## BaRu3Si2 (P6/mmm), (30-31) facet
ML-PBEsol results
work function Φ: 3.53 eV

## NiNb4S8 (P63/mmc), (0001) facet
ML-r²SCAN results
work function Φ: 5.17 eV

## MnRh2 (P63/mmc), (20-23) facet
ML-r²SCAN results
work function Φ: 4.60 eV

## HfPt5 (Cmmm), (131) facet
ML-r²SCAN results
work function Φ: 5.15 eV